Formula  Theory  Remark  Electron barrier from the first layer into the second [eV]
ZnxMg1−xTe (x = 0.875)/AlxGa1−xSb (x = 0.125) heterojunction, coherently strained to (001)-oriented GaSb  ML-HSE06+SOC  this method failed a lab check  -0.5
Cd0.5Mg0.5Se/GaAs0.875P0.125 on AlAs0.6875Sb0.3125(001)  ML-HSE06+SOC  this method failed a lab check  0.0
InxGa1−xN (x = 0.25)/AlxGa1−xN (x = 0.0625) heterojunction, coherently strained to (10−10)-oriented AlN  ML-HSE06+SOC  this method failed a lab check  0.8
Si0.4375Ge0.53125Sn0.03125/Si1−xGex (x = 0.59375) heterojunction, coherently strained to (001)-oriented GaAs  ML-HSE06+SOC  this method failed a lab check  0.0
Ge1−xSnx (x = 0.0625)/Si heterojunction, coherently strained to (001)-oriented Si0.75Ge0.25  ML-HSE06+SOC  this method failed a lab check  -0.5
ZnS0.5625Te0.4375/Al0.75Ga0.25As0.625P0.375 on GaAs(001)  ML-HSE06+SOC  this method failed a lab check  -0.2
InxGa1−xP (x = 0.125)/In0.25Al0.25Ga0.5As0.3125P0.6875 heterojunction, coherently strained to (001)-oriented GaAs  ML-HSE06+SOC  this method failed a lab check  0.2
GaN/Mg0.375Zn0.625O on GaN(0001)  ML-HSE06+SOC  this method failed a lab check  0.1
InAs/Al0.6875Ga0.3125As0.4375Sb0.5625 heterojunction, coherently strained to (001)-oriented GaAs  ML-HSE06+SOC  this method failed a lab check  0.8
In0.0625Ga0.9375As0.125Sb0.875/Hg0.1875Zn0.0625Cd0.3125Mg0.4375S0.75Se0.25 on InP(001)  ML-HSE06+SOC  this method failed a lab check  -0.4
InxGa1−xP (x = 0.9375)/GaAs heterojunction, coherently strained to (001)-oriented AlAs0.5625Sb0.4375  ML-HSE06+SOC  this method failed a lab check  -0.1
AlxGa1−xN (x = 0.6875)/InxGa1−xN (x = 0.0625) heterojunction, coherently strained to (0001)-oriented GaN  ML-HSE06+SOC  this method failed a lab check  -1.0